Surrogate-model predictions

the interface between Al (001) and Ti-terminated tetragonal perovskite-type PbTiO3 (100) was studied in estimated r2SCAN+rVV10 (remark: this method failed a lab check: a work of adhesion's change between two substrates), where its ideal work of separation (W_sep) equals 1.26 J/m^2. Within estimated r2SCAN+rVV10, the cubic BAs (110)/trigonal BaMg2Bi2 (0001) interface is found to have a separation work of 0.65 J/m^2. the ZrSi2-type HfGe2 (010)/rhombohedral KErTe2 (11-20) interface was studied in estimated r2SCAN+rVV10 (remark: this method failed a lab check: work of separation), where its separation work equals 0.96 J/m^2. Within estimated r2SCAN+rVV10, the interface between CuZn (110) and zircon-type ScPO4 (100) (remark: this method failed a lab check: a work of adhesion's change between two substrates) is found to have an ideal work of separation (W_sep) of 0.59 J/m^2. Within estimated r2SCAN+rVV10, the orthorhombic Pd2B (010)/tetragonal Cs2HgO2 (001) interface (remark: this method failed a lab check: work of separation) is found to have a separation work of 0.46 J/m^2. the orthorhombic ScGe (001)/PbFCl-type LaSF (001) interface was studied in estimated r2SCAN+rVV10 (remark: this method failed a lab check: work of separation), where its separation work equals 0.93 J/m^2. Within estimated r2SCAN+rVV10, the rhombohedral Sb (0001)/rock-salt InTe (100) interface is found to have a separation work of 0.36 J/m^2. the hexagonal Mo2GaC (0001)/tetragonal WSi2 (110) interface was studied in estimated r2SCAN+rVV10, where its separation work equals 5.15 J/m^2. Within estimated r2SCAN+rVV10, the TiSi2 (010) (Cmcm)/zinc-blende ZnTe (110) interface (remark: this method failed a lab check: work of separation) is found to have a separation work of 1.24 J/m^2. Within estimated r2SCAN+rVV10, the cubic Pd3Sn (100)/pyrite-type CuS2 (100) interface is found to have a separation work of 1.93 J/m^2. P42/mnm FeGa3(111) on Pnma PbCl2(001) was studied in estimated r2SCAN+rVV10, where its separation work equals 0.74 J/m^2. Fd-3m YNi2(111) on R-3c NaNO3(0001) was studied in estimated r2SCAN+rVV10 (remark: this method failed a lab check: work of separation), where its separation work equals 4.13 J/m^2. Within estimated r2SCAN+rVV10, the interface between Os (0001) and tugarinovite-type MoO2 (010) (remark: this method has passed no lab check, and failed one on pairs that react) is found to have an ideal work of separation (W_sep) of 2.1 J/m^2. Within estimated r2SCAN+rVV10, the cubic YMg (110)/hexagonal Dy (10-10) interface is found to have a separation work of 1.99 J/m^2. R-3m MoB2(10-14) on I4/mmm Pt2Si(112) was studied in estimated r2SCAN+rVV10, where its separation work equals 2.83 J/m^2. the D03 Fe3Al (100)/NaCl-type ThGe (100) interface was studied in estimated r2SCAN+rVV10, where its separation work equals 2.81 J/m^2. Within estimated r2SCAN+rVV10, Nb(110) on Ti2N(101) (anti-rutile structure) (remark: this method has passed no lab check, and failed one on pairs that react) is found to have an ideal work of separation (W_sep) of 3.63 J/m^2. I41/a CaMoO4(001) on R-3m SnSb2Te4(0001) was studied in estimated r2SCAN+rVV10, where its separation work equals 0.26 J/m^2. the tetragonal NbP (101)/cubic NiMnSb (110) interface was studied in estimated r2SCAN+rVV10, where its separation work equals 2.79 J/m^2. P4/mmm TaRu(110) on Fd-3m LaRh2(100) was studied in estimated r2SCAN+rVV10, where its separation work equals 4.28 J/m^2. the interface between AgMg (110) and C-terminated ζ-Fe2N-type W2C (110) was studied in estimated r2SCAN+rVV10 (remark: this method has passed no lab check, and failed one on pairs that react), where its ideal work of separation (W_sep) equals 2.18 J/m^2. Within estimated r2SCAN+rVV10, the cubic GaP (111)A/β-BaO2H2 (001) interface is found to have a separation work of 1.02 J/m^2. Within estimated r2SCAN+rVV10, P63/mmc Os(0001) on Pnma YCuS2(100) (remark: this method failed a lab check: work of separation) is found to have a separation work of 1.97 J/m^2. Within estimated r2SCAN+rVV10, P63/mmc PtSb(10-10) on P63/mmc AuSn(0001) is found to have a separation work of 1.52 J/m^2. Within estimated r2SCAN+rVV10, the tetragonal Hf3Ge2 (110)/tetragonal Ta5Si3 (101) interface is found to have a separation work of 4.24 J/m^2. the cubic NaF (100)/rhombohedral KLaO2 (10-14) interface was studied in estimated r2SCAN+rVV10, where its separation work equals 0.41 J/m^2. the interface between Pb (001) and Ti-terminated 312 MAX-type Ti3AlC2 (0001) was studied in estimated r2SCAN+rVV10 (remark: this method has passed no lab check, and failed one on pairs that react), where its ideal work of separation (W_sep) equals 2.47 J/m^2. Within estimated r2SCAN+rVV10, the tetragonal ZrSiSe (001)/tetragonal LaOF (101) interface (remark: this method failed a lab check: work of separation) is found to have a separation work of 0.45 J/m^2. P63/mmc Ti2GaC(0001) on P4/mbm RbAlF4(100) was studied in estimated r2SCAN+rVV10 (remark: this method failed a lab check: work of separation), where its separation work equals 1.01 J/m^2. Pm-3m RuAl(110) on P63/mmc Ti3SiC2(0001) was studied in estimated r2SCAN+rVV10, where its separation work equals 5.03 J/m^2. Within estimated r2SCAN+rVV10, the tetragonal FePt (001)/CaFe2O4-type SrY2O4 (100) interface (remark: this method failed a lab check: work of separation) is found to have a separation work of 0.71 J/m^2. the hexagonal NbN (10-12)/rhombohedral PdCoO2 (0001) interface was studied in estimated r2SCAN+rVV10, where its separation work equals 4.77 J/m^2.